Surrogate-model predictions

formula	symmetry	case	theory	remark	result
wurtzite GaN	-	single F atom replacing N paired with the Be interstitial at nearest-neighbour distance	ML-predicted HSE06	shallow levels aren't counted	(+2/0) level measured from the valence band maximum 2.94 eV
ZB GaAs	-	Al_Ga substitution paired with a bromine atom occupying an arsenic site	ML-estimated HSE06	-	Fermi-level-dependent binding energy at mid-gap 0.07 eV
ZrO2	-	diffusing Fe interstitials in charge state +1, tetragonal	ML-HSE06	-	energy barrier for diffusion (excluding formation) 1.95 eV
Si	-	Bi(i) [0], diamond-cubic	surrogate r2SCAN	-	migration barrier 1.27 eV
monoclinic HfO2	-	nearest-neighbour pair of one Se atom in place of a host O atom and W at a site normally held by Hf	estimated HSE06	-	defect-pair binding energy for Se_O(+2) + W_Hf(+2) → Se_O–W_Hf(+4) -0.62 eV
low quartz (SiO2)	-	Li_Si substitution next to a Fe interstitial	ML-predicted HSE06	-	binding energy (positive if they attract) (Li_Si(+1) + Fe_i(+1) → Li_Si–Fe_i(+2)) 2.73 eV
α-Al2O3	R-3c	nearest-neighbor pair of a Ni atom occupying an Al site and La in place of one Al atom	ML-estimated HSE06	-	binding energy (positive if they attract) (La_Al(0) + Ni_Al(0) → La_Al–Ni_Al(0)) 0.48 eV
In0.5Ga0.5As, with In and Ga in alternate (001) planes (the real alloy is mostly random)	-	nearest-neighbour configuration of one Co atom in an interstitial position and Cu at a site normally held by Ga	surrogate HSE06	-	charge-neutral pair binding energy 1.74 eV
bulk 2H-WS2	-	Ge substituting for W and the Hf_W substitutional defect on neighbouring sites	ML-estimated HSE06	shallow levels aren't counted	-2/-3 thermodynamic level (from VBM) 1.28 eV
Hf0.5Zr0.5O2 in hafnia's polar orthorhombic form, with Hf and Zr in alternate (001) planes	-	F on O's site next to Fe on Hf's site	ML-HSE06	-	energy gain upon F_O(0) + Fe_Hf(-3) → F_O–Fe_Hf(-3) 0.78 eV
SiC	F-43m	Cd hopping via vacancies, 3C, on C's site, paired with a vacancy of C, charge 0	ML-estimated r2SCAN	-	migration barrier 5.44 eV
cubic BN	-	substitutional K on the B site as a nearest neighbour of the N monovacancy	surrogate HSE06	shallow levels aren't counted	transition level above valence band (+2/+1) 0.89 eV